# ML estimates for possibly hypothetical materials

compound, space group, case, method, remark, result
MnSi2SnO6, P-3, at 300 kelvin, ML-r2SCAN+U, -, k_L (no isotope scattering) 4 W m-1 K-1
(HfO2)0.507(Sc2O3)0.246(Al2O3)0.246 glass, -, -, ML-r2SCAN+rVV10, a learned potential made the glass, E-modulus 146 GPa
CaSr2Sb2, P-3m1, "Ca on the Sr site (CaSr), under the most favorable growth conditions for the defect", ML-r2SCAN+rVV10 with HSE06 band edges, further charges may be stable, ΔH_f (E_F = E_VBM + E_g/2) 0.1 eV
Na2MgSnS4, I-4, Mg-site vacancy (VMg), ML-r2SCAN+rVV10 with HSE06 band edges, further charges may be stable, (+1/0) defect level above the top of the valence band 1.0 eV
(SiO2)0.648(MgO)0.235(Sc2O3)0.117 glass, -, -, ML-r2SCAN, a learned potential made the glass, predicted E_g (with band tails) 4.3 eV
Li2CdGeS4, Pnnn, temperature: 300, ML-r2SCAN, -, "average lattice thermal conductivity κ_L at 300 K without isotope scattering (Boltzmann transport equation, r2SCAN) 4 W m-1 K-1"
Fe23Ga14As34Se29 glass (at.%), -, -, ML-r2SCAN with HSE06's shift, a learned potential made the glass; this method failed a lab check, predicted E_Tauc 1.5 eV
C5H7N3OS2, P-1, "neutral H-site vacancy (VH), at the H-rich extreme", ML-r2SCAN, -, E_form 1.9 eV